Estimated by a model fitted to DFT

Compound & Method & Remark & Result \\
\hline
Fm-3m BaS(100) on F-43m CdSe(100) & ML-estimated r²SCAN+rVV10 & - & work of separation per unit area 0.7 J/m^2 \\
Ta-ended Ta$_{2}$N(0001) with a Ni(111) overlayer & ML-estimated r²SCAN+rVV10 & this method has passed no lab check, and failed one on pairs that react & interface separation energy 5.6 J/m^2 \\
Y$_{2}$SiO$_{5}$(−111) with a CuPd(110) overlayer & ML-estimated r²SCAN+rVV10 & this method failed a lab check: a work of adhesion's change between two substrates & interface separation energy 1.1 J/m^2 \\
film of P4/mmm FeNi(101) on P6$_{4}$22 TaSi$_{2}$(10-10) & ML-estimated r²SCAN+rVV10 & - & work of separation per unit area 4 J/m^2 \\
film of F-43m YNiBi(110) on F-43m Li$_{2}$AgSb(110) & ML-estimated r²SCAN+rVV10 & - & work of separation per unit area 1.9 J/m^2 \\
Pm-3m KMgF3(110) on P-4m2 InGaP2(112) [zincblende (110)] & ML-estimated r²SCAN+rVV10 & - & work of separation per unit area 0.8 J/m^2 \\
Nb-ended Nb$_{2}$AlC(0001) with an Au(111) overlayer & ML-estimated r²SCAN+rVV10 & this method has passed no lab check, and failed one on pairs that react & interface separation energy 4.2 J/m^2 \\
film of Pnnm PtGe$_{2}$(110) on Fm-3m Al(110) & ML-estimated r²SCAN+rVV10 & - & work of separation per unit area 1.9 J/m^2 \\
film of I4/mmm Pa(110) on Pm-3m BaNbO$_{3}$(100) & ML-estimated r²SCAN+rVV10 & - & work of separation per unit area 3 J/m^2 \\
C2221 Y3TaO7(100) on F-43m AlP(110) & ML-estimated r²SCAN+rVV10 & - & work of separation per unit area 1.3 J/m^2 \\
film of P6$_{3}$/mmc Tm(0001) on Fddd TiGe$_{2}$(010) & ML-estimated r²SCAN+rVV10 & - & work of separation per unit area 2.9 J/m^2 \\
film of P6$_{3}$/mmc Mo$_{2}$GaC(0001) on Pm-3m TbHg(110) & ML-estimated r²SCAN+rVV10 & - & work of separation per unit area 3.4 J/m^2 \\
film of Fm-3m Pd(110) on Ibam Ba$_{2}$ZnAs$_{2}$(110) & ML-estimated r²SCAN+rVV10 & this method failed a lab check: work of separation & work of separation per unit area 2.2 J/m^2 \\
film of Pm-3n Nb$_{3}$Sn(110) on Fm-3m La(110) & ML-estimated r²SCAN+rVV10 & - & work of separation per unit area 3 J/m^2 \\
film of I4$_{1}$/amd YSi$_{2}$(101) on Cmce CoGe$_{2}$(111) & ML-estimated r²SCAN+rVV10 & - & work of separation per unit area 2.2 J/m^2 \\
film of Pmn2$_{1}$ WTe$_{2}$(001) on Fm-3m GeTe(111) & ML-estimated r²SCAN+rVV10 & this method failed a lab check: work of separation & work of separation per unit area 0.3 J/m^2 \\